Estimates, from a fitted model

# ML-estimated formation enthalpy [eV/atom]; ML-estimated Debye temperature [K]; ML-estimated bulk modulus K [GPa]; ML-estimated thermal conductivity [W/m·K]; ML-estimated shear modulus [GPa]
Cs$_5$Tl$_2$Pd$_2$I$_{10}$Cl$_5$: -1.09, 110, 13.7, 0.353, 5.8
cubic CsSn$_{0.6}$Ge$_{0.4}$Br$_3$ [#221]: -1.33, 140, 18.8, 0.51, 8.9
BaIn$_3$: -0.43, 190, 34.7, 13.2, 21.7
AlBrO: -2.54, 320, 36.7, 5.6, 27.1
ZnSi$_4$N$_6$: -1.15, 830, 207, 17.4, 121
EuW: 0.25, 170, 62, 10.8, 30.8
RbFe$_4$TcO$_{10}$: -1.73, 400, 99, 2.84, 38.6
Mo1.03Pt0.97: -0.29, 410, 287, 37.9, 155
CaLaCoO$_4$: -2.79, 450, 133, 2.87, 69
I$_6$K$_2$LuRb: -1.65, 110, 11.5, 0.54, 5.6
LiH$_3$SeO$_5$: -1.20, 330, 23.4, 1.27, 13.2
EuOs$_2$: -0.10, 210, 169, 11.2, 61
HfFe$_6$O$_6$: -1.69, 410, 159, 2.91, 57
Rb$_2$YNaBr$_6$: -2.12, 150, 15.6, 0.64, 8.3
HgAuF$_5$: -1.29, 150, 27.0, 0.93, 10.9
Ba$_{15}$Sn$_4$: -0.42, 120, 15.6, 0.52, 8.6
K$_6$CoH$_6$S$_3$O$_{16}$: -1.71, 320, 28.9, 1.25, 13.6
Ga$_7$S$_{10}$: -1.07, 310, 47.2, 2.88, 25.2
CaSiBO$_4$F: -3.32, 650, 111, 3.89, 63
VAl0.98Cu1.02: -0.19, 470, 136, 7.1, 73
HoC3Cl6: -1.07, 170, 13.4, 1.19, 6.7
CuCl$_2$O$_6$: -0.22, 240, 18.8, 1.92, 11.4
RuS$_{0.4}$Se$_{1.55}$: -0.59, 420, 160, 9.2, 104
orthorhombic CeAs$_2$ [#64]: -1.14, 270, 74, 2.26, 45.0